a-Sn20.3Te13O66.7 by ML-r²SCAN with HSE06's shift (remark: a learned potential made the glass; this method failed a lab check) -> predicted Tauc-plot optical bandgap 3.0 eV
amorphous silicon-arsenic-sulfur (57 at.% Si, 31 at.% As and 12 at.% S) by ML-r²SCAN with HSE06's shift (remark: a learned potential made the glass; this method failed a lab check) -> predicted Tauc-plot optical bandgap 1.3 eV
amorphous indium-tellurium-selenium (4 at.% In, 14 at.% Te and 82 at.% Se) by ML-r²SCAN with HSE06's shift (remark: a learned potential made the glass; this method failed a lab check) -> predicted Tauc-plot optical bandgap 1.1 eV
amorphous germanium-tellurium-selenium (13 at.% Ge, 12 at.% Te and 75 at.% Se) by ML-r²SCAN with HSE06's shift (remark: a learned potential made the glass; this method failed a lab check) -> predicted Tauc-plot optical bandgap 1.4 eV